## triclinic Sc2Ag2SeS3 (P-1), Ag interstitial, at the chemical potential limit most favorable to the defect
ML-r2SCAN with HSE06 band edges results
remark: further charges may be stable
formation energy with Fermi level in mid gap: 0.74 eV

## Fm-3m NaCl(110) on I41/a SrWO4(001)
ML-r2SCAN+rVV10 with HSE06 band edges results
valence offset (film less substrate): 0.30 eV

## Ag8SnHg4Ge3Se8S8 (P4/mmm), at 300 K
ML-DFT (r2SCAN) results
isotopically pure lattice thermal conductivity: 0.294 W/(m K)

## Mg (P63/mmc), (0001) surface
ML-DFT (r2SCAN) results
adsorption energy of NH3 by r2SCAN: -0.67 eV

## tetragonal La8Si4O14Te5Se (I41/amd)
ML-HSE06, on the structure from r2SCANh results
electronic permittivity in HSE06: 5.36

## Si0.73Al0.27O0.399N0.977 glass
ML-r2SCAN+rVV10 results
remark: a learned potential made the glass
Young's modulus: 209 GPa

## orthorhombic Ti3VNi2 (Cmce), neutral Ti-site vacancy, Ti-rich regime
ML-DFT (r2SCAN) results
formation energy: 2.36 eV

## In0.5Al0.125Ga0.375As–InP heterointerface grown on InP(110)
ML-HSE06 + SOC results
remark: this method failed a lab check
electron barrier from the first layer into the second: 0.18 eV

## monoclinic Na5AgGe2S7 (C2/c), (310) facet
ML-DFT (r2SCAN) results
ionization energy: 4.72 eV

## trigonal MgPt2Al3 (P-3m1)
ML-DFT (r2SCAN) results
shear modulus: 48.5 GPa

## cubic Bi2V2Se7 (Fd-3m), bismuth–vanadium anti-site defect pair, charge: 0
ML-r2SCAN+U results
energy to exchange two nearby atoms: 0.83 eV

## hexagonal TlLuS2 (P63/mmc)
ML-hybrid DFT (HSE06) results
electronic permittivity: 6.62